Estimated by a model fitted to DFT

monoclinic HfO$_{2}$ in P2$_{1}$/c, no. 14, Cu–Ni defect pair (Cu$_{i}$–Ni$_{i}$) | surrogate hybrid DFT (HSE06) (remark: shallow levels aren't counted) | trap level E$_{t}$ − E$_{v}$ (+5/+4): 0.64 eV
zinc-blende GaAs, W–Zr defect pair (W$_{Ga}$–Zr$_{Ga}$) | ML-hybrid DFT (HSE06) | association energy (positive = bound) for W$_{Ga}$[+1] + Zr$_{Ga}$[+1] ⇌ (W$_{Ga}$–Zr$_{Ga}$)[+2]: -0.08 eV
θ-Al$_{2}$O$_{3}$ in C2/m, no. 12, Cu–F defect pair (Cu$_{Al}$–F$_{i}$) | ML-estimated hybrid DFT (HSE06) | association energy (positive = bound) for neutral defects: 0.79 eV
wurtzite ZnO in P6$_{3}$mc, no. 186, C–Cd defect pair (C$_{O}$–Cd$_{Zn}$) | surrogate hybrid DFT (HSE06) | association energy (positive = bound) for neutral defects: 0.23 eV